Surrogate-model predictions for materials that may not exist

When a neutral O-site vacancy in monoclinic C₂₀H₁₂CuN₂O₄ [#15] (O-rich regime) is calculated with ML-r²SCAN+rVV10, the E_f is 3.59 eV.
When a neutral O-site vacancy in orthorhombic LiInGeO₄ [#62] (O-rich regime) is calculated with ML-r²SCANh, the E_f is 3.71 eV.
When a-Ta₁₆.₁Hf₉.₄Zr₃Nb₁.₈O₆₉.₇ is calculated with ML-r²SCAN with HSE06's shift (remark: a learned potential made the glass; this method failed a lab check), the estimated Tauc bandgap E_g is 4.64 eV.
When monoclinic BaTi₄Ni₃GeO₁₂ [#15] is calculated with ML-r²SCAN+U (remark: without LO-TO splitting), the highest Γ-point phonon frequency is 746 cm^-1.
We ran ML-r²SCAN+rVV10 on KDyS₂ (101̄4) [R3̄m] on Ca₂Nb₂O₇ (110) [Fd3̄m] (remark: this method failed a lab check) and found that its ideal work of separation is 0.76 J m⁻².
We ran ML-r2SCAN on a pair of Mg_Si and Si_Mg antisite defects in orthorhombic MgSiP₂ [#33] (charge: 0) and found that its swap energy ΔE_swap for two nearby atoms is 1.97 eV.
When a (110)-oriented monoclinic Sr₇BeGa₁₆Te₁₆Se₁₆ surface [#3] is calculated with ML-r2SCAN, the E_surf is 0.35 J m⁻².
We ran ML-r2SCAN on Sc5HfNi6 [Cmmm] and found that its estimated energy gap is 0.00 eV.
We ran ML-r2SCAN on hexagonal Na₄Zn₃V₃O₁₂Cl [#173] and found that its ε_∞ (r2SCAN) is 2.88.
When BiInO₃/Sr₀.₅Pb₀.₅ZrO₃ on a (001) KSbO₃ substrate is calculated with an ML model of a dielectric-dependent hybrid+SOC (remark: this method failed a lab check), the CBO (Sr₀.₅Pb₀.₅ZrO₃ − BiInO₃) is 0.60 eV.
We ran ML-r2SCAN on a neutral B-site vacancy in orthorhombic Si₂CoB₂ [#65] (B-rich regime) and found that its E_f is 0.42 eV.
We ran ML-r2SCAN on the (10-14) surface of PrAlSi2 [P-3m1] and found that its electron work function is 3.86 eV.
When orthorhombic Bi₂SeS₃ [#36] is calculated with ML-r2SCAN, the directionally averaged lattice thermal conductivity κ_l at room temperature for a monoisotopic composition (Peierls–Boltzmann equation, r2SCAN) is 0.86 W/(m K).
We ran ML-r2SCAN on rhombohedral DyZnPO [#166] and found that its hole effective mass is 0.48 m₀.
When monoclinic K₄Tb₆Pb₉I₂₂ [#4] is calculated with ML-r²SCAN+rVV10, the rigidity modulus is 7.7 GPa.
When a substitutional Li impurity at the Cd site in orthorhombic CdGaON [#29] is calculated with ML-DD-RSH-CAM (remark: further charges may be stable), the transition level ε(0/-1) measured from the VBM is 1.31 eV.
We ran ML-r2SCAN on a (100)-oriented tetragonal CaLaAgSeTe₂ surface [#111] and found that its E_surf is 0.49 J m⁻².
When a (123̄0)-oriented hexagonal LiAlGe₆ surface [#169] is calculated with ML-r²SCAN+rVV10, the ionization potential is 4.49 eV.
When hexagonal Mg₃PdMn₉Si₅ [#189] is calculated with ML-r2SCAN, the ρ(300 K) is 74 μΩ cm.
We ran ML-r²SCAN+rVV10 on Pb4PdTiO12 [Cmmm] and found that its formation energy from the elements is -1.31 eV per atom.
When tetragonal CaNi₂P₂ [#129] is calculated with ML-r2SCAN, the estimated energy gap is 0.00 eV.
When K₀.₅Ag₀.₅Nb₀.₅Sb₀.₅O₃/NaSbO₃ on a (001) LSAT substrate is calculated with an ML model of a dielectric-dependent hybrid+SOC (remark: this method failed a lab check), the VBO (K₀.₅Ag₀.₅Nb₀.₅Sb₀.₅O₃ − NaSbO₃) is 1.05 eV.
When monoclinic KRbSiS₃ [#12] is calculated with ML-r²SCAN+rVV10, the m_e* is 1.05 m₀.
We ran ML-r²SCAN+rVV10 on the (40-1) surface of Ta6CN2 [C2/m] and found that its electron work function is 4.07 eV.